Task: estimate the ML-r2SCAN+rVV10 result for Ba₂TiIn (R3m).
Answer: spectral position of the reflectivity minimum 507 nm

Task: estimate the ML-DFT (r2SCAN) result for TiPt₁₂Zn₃ (P4/mmm).
Answer: spectral position of the reflectivity minimum 599 nm

Q: What does ML-DFT (r2SCAN) give for Sc₂AgGa₁₆ (R3m)?
A: The spectral position of the reflectivity minimum is 541 nm.

Q: What does ML-r2SCAN+rVV10 give for K₆Ba₃Bi₁₆Sb₁₄ (P3̄m1)?
A: The spectral position of the reflectivity minimum is 581 nm.

Task: estimate the ML-r2SCAN+rVV10 result for Sc₃As₂ (P3̄m1).
Answer: spectral position of the reflectivity minimum 535 nm

Task: estimate the ML-DFT (r2SCAN) result for PdCuAuIn (Pmmm).
Answer: spectral position of the reflectivity minimum 506 nm

Task: estimate the ML-DFT (r2SCAN) result for La₂Cu₃AuSb₄ (P4̄m2).
Answer: spectral position of the reflectivity minimum 581 nm

Task: estimate the ML-DFT (r2SCAN) result for Y₄AgGa₃ (Pmma).
Answer: spectral position of the reflectivity minimum 472 nm

Task: estimate the ML-DFT (r2SCAN) result for HfBi₄ (I4/m).
Answer: spectral position of the reflectivity minimum 482 nm

Task: estimate the ML-DFT (r2SCAN) result for Ca₂La₄Mg₅Sc (Cmcm).
Answer: spectral position of the reflectivity minimum 470 nm

Q: What does ML-DFT (r2SCAN) give for La₂YMgZr₂Ni₃ (R3̄m)?
A: The spectral position of the reflectivity minimum is 540 nm.

Q: What does ML-DFT (r2SCAN) give for VMgPd₄Ga₂ (I4̄3d)?
A: The spectral position of the reflectivity minimum is 511 nm.

Q: What does ML-DFT (r2SCAN) give for Ta₂Be₅Sn₂Au₆ (Immm)?
A: The spectral position of the reflectivity minimum is 488 nm.

Task: estimate the ML-DFT (r2SCAN) result for Sc₆RuCu₅ (Cmmm).
Answer: spectral position of the reflectivity minimum 456 nm

Q: What does ML-DFT (r2SCAN) give for CoZn3 (Pm-3m)?
A: The spectral position of the reflectivity minimum is 506 nm.

Q: What does ML-DFT (r2SCAN) give for CoRu₆Al₅ (Cmmm)?
A: The spectral position of the reflectivity minimum is 503 nm.

Q: What does ML-r2SCAN+rVV10 give for Cu2Ge4Sb2Au3S9 (C2)?
A: The spectral position of the reflectivity minimum is 525 nm.

Q: What does ML-DFT (r2SCAN) give for Ta4W3Ir (Pmmm)?
A: The spectral position of the reflectivity minimum is 419 nm.

Q: What does ML-DFT (r2SCAN) give for TaMnNiGe₂Ru₂ (F4̄3m)?
A: The spectral position of the reflectivity minimum is 503 nm.

Q: What does ML-DFT (r2SCAN) give for Ru₅CuGa₆ (Immm)?
A: The spectral position of the reflectivity minimum is 609 nm.

Task: estimate the ML-DFT (r2SCAN) result for Ca₃Pt₂Si₄ (C2/m).
Answer: spectral position of the reflectivity minimum 461 nm

Q: What does ML-DFT (r2SCAN) give for GdCu₂Pd (P2/m)?
A: The spectral position of the reflectivity minimum is 523 nm.

Q: What does ML-DFT (r2SCAN) give for Li₂Ta₃S₆ (P6₃/mcm)?
A: The spectral position of the reflectivity minimum is 515 nm.

Task: estimate the ML-DFT (r2SCAN) result for BaNi (Cmcm).
Answer: spectral position of the reflectivity minimum 571 nm

Q: What does ML-DFT (r2SCAN) give for Tb₄VCd (F4̄3m)?
A: The spectral position of the reflectivity minimum is 599 nm.

Q: What does ML-DFT (r2SCAN) give for NdNiSbRh₃ (P3m1)?
A: The spectral position of the reflectivity minimum is 494 nm.

Q: What does ML-DFT (r2SCAN) give for Ti₃In (Pm3̄m)?
A: The spectral position of the reflectivity minimum is 468 nm.

Q: What does ML-DFT (r2SCAN) give for BaRuZn₂Ga (P4/mmm)?
A: The spectral position of the reflectivity minimum is 541 nm.

Task: estimate the ML-r2SCAN+rVV10 result for Cu2NiGeSe4 (I-4).
Answer: spectral position of the reflectivity minimum 519 nm

Task: estimate the ML-DFT (r2SCAN) result for NbV₂W₂ (R3̄m).
Answer: spectral position of the reflectivity minimum 417 nm

Task: estimate the ML-DFT (r2SCAN) result for Sr₈In₂Ga (C2/m).
Answer: spectral position of the reflectivity minimum 526 nm

Task: estimate the ML-DFT (r2SCAN) result for YCu₅Al₂ (P6̄2c).
Answer: spectral position of the reflectivity minimum 440 nm